LaPS4 (#2), 300 K
functional: ML-r2SCAN+rVV10
lattice heat diffusivity: 1.2 mm²/s

MgAl3AsP4 (#96), 300 K
functional: ML-r2SCAN
lattice heat diffusivity: 6 mm²/s

Cs2NaNiF6 (#12), 300 K
functional: ML-r2SCAN+U
lattice heat diffusivity: 0.6 mm²/s

V2Te9 (#15), 300 K
functional: ML-r2SCAN+rVV10
lattice heat diffusivity: 0.7 mm²/s

B2S (#4), 300 K
functional: ML-r2SCAN+rVV10
lattice heat diffusivity: 36 mm²/s

MgIrNbO6 (#102), 300 K
functional: ML-r2SCAN
lattice heat diffusivity: 2.6 mm²/s

Ca2Sn3O8 (#186), 300 K
functional: ML-r2SCAN
lattice heat diffusivity: 3.0 mm²/s

ZnGaIO6 (#150), 300 K
functional: ML-r2SCAN+rVV10
lattice heat diffusivity: 1.9 mm²/s